Surrogate-model predictions

- monoclinic HfO<sub>2</sub> [P2<sub>1</sub>/c, #14], Na–Ni complex (Na<sub>i</sub>–Ni<sub>i</sub>): ML-HSE06 binding energy of the complex (positive = bound) for Na<sub>i</sub><sup>+1</sup> + Ni<sub>i</sub><sup>0</sup> ⇌ (Na<sub>i</sub>–Ni<sub>i</sub>)<sup>+1</sup> 0.19 eV